ML-r2SCAN+rVV10 gives a cubic BaO(100)/trigonal ZrS2(0001) stack, coincidence cell 2 (remark: this method failed a lab check) an interface separation energy of 0.51 J/m^2. ML-r2SCAN meta-GGA gives Zn3PdTi4 [#51] a plasma energy ħω_p (r2SCAN) of 2.71 eV. ML-r2SCAN+rVV10 gives Hf-Y-Zr-O glass (cation ratio Hf:Y:Zr = 62:27:11) (remark: a learned potential made the glass) a density of 7.95 g/cc. ML-r2SCAN+rVV10 predicts that K5ClBr4 [#139] has a CBM effective mass of 0.41 mₑ.